Machine-learning estimates, not calculations

With ML-predicted r2SCAN+rVV10, we obtain for hexagonal NbAu₂(112̄0) on a monoclinic TiO(201̄) substrate an interfacial work of separation of 2.9 J/m^2.
Calculations on cubic TiRu(110) on a hexagonal SrAgP(101̄0) substrate with ML-predicted r2SCAN+rVV10 (remark: this method failed a lab check: work of separation) yield an interfacial work of separation of 1.8 J/m^2.